Within ML-r2SCAN, Sb and Sr on each other's sites in Ba2SrSbO6 (space group R-3) (charge: 0) is found to have an energy required to interchange two atoms on nearby lattice sites of 2.35 eV.
the MnBi$_2$Se$_4$ bilayer was studied in ML-r2SCAN+rVV10 (remark: this method failed a lab check), where its interfacial work of separation equals 0.296 J/m^2.
Within an ML model of the study of a defect (r2SCAN+rVV10, against HSE06's band edges), Na$_{i}$ in orthorhombic Ag$_2$GeSe$_2$S (space group #36) (remark: further charges may be stable) is found to have a mid-gap defect formation energy in the most favourable chemical-potential limit of 0.80 eV.
Within ML-r2SCAN+rVV10, Os(0001) bonded to bixbyite-type Sc$_2$O$_3$(110) (remark: this method failed a lab check) is found to have an ideal work of separation (W$_{sep}$) of 1.53 J/m^2.
the (112) tetragonal Sr$_2$Ca$_{11}$B$_6$N$_{13}$ surface (space group #123) was studied in an ML model of the study of adsorption in HSE06+D4 (starting from r2SCAN's structures), where its adsorption energy ΔE_S calculated with HSE06+D4 equals -2.81 eV.
The (001) surface of In11S16 (space group C2/m) was studied in ML-RPBE, where its E$_{ads}$(O) from RPBE equals 1.26 eV.
tetragonal Mg$_2$Ta$_3$MoN$_5$ (space group #129) was studied in ML-PBEsol, where its formation energy equals -1.17 eV atom⁻¹.
Within ML-r2SCAN, the (001) monoclinic ThFe$_{17}$Co$_{12}$Ge$_3$B$_2$ surface (space group #6) is found to have an E$_{vac}$ − E$_F$ of 4.11 eV.
monoclinic Ru$_2$O$_3$(ClO$_4$)$_2$ (space group #15) was studied in ML-r2SCAN+rVV10, where its modulus of rigidity (G) equals 14.8 GPa.
cubic YSc (space group #225) was studied in ML-r2SCAN, where its bulk resistivity at room temperature equals 70 μΩ-cm.
Within ML-r2SCAN with HSE06 band edges, Rb$_{i}$ in tetragonal RbBeP (space group #129) (in the growth environment that most promotes this defect) (remark: further charges may be stable) is found to have an energy of defect formation with the Fermi level at the gap centre of 3.15 eV.
orthorhombic MgCu$_2$O$_3$ (space group #36) was studied in ML-HSE06 with spin-orbit coupling where it matters, over all directions, where its electron effective mass equals 3.0 m0.
cubic AlIr$_3$ (space group #221) was studied in ML-r2SCAN (remark: without LO-TO splitting), where its highest phonon wavenumber at q = 0 (without LO–TO splitting) equals 255 cm⁻¹.
rhombohedral Rb$_4$Sc$_3$CrO$_8$ (space group #166) was studied in ML-HSE06, where its predicted energy gap equals 4.32 eV.
Within ML-r2SCAN with HSE06's shift, amorphous 46.9SnO$_2$-38.5ZnO-10.4ZrO$_2$-4.2In$_2$O$_3$ (mol%) (remark: a learned potential made the glass; this method failed a lab check) is found to have a predicted Tauc-plot optical bandgap of 2.59 eV.
amorphous Si39P31K30 oxide was studied in ML-r2SCAN (remark: a learned potential made the glass), where its low-frequency dielectric constant equals 5.38.